Machine-learning estimates, not calculations

Calculations on interstitial Cr next to interstitial H (Cr(i)–H(i)) in polar orthorhombic hafnium(IV) oxide [Pca21] with estimated HSE06 yield a pairing energy for Cr(i)′ + H(i)′ → (Cr(i)–H(i))′′ (energy released on pairing) of 0.3 eV.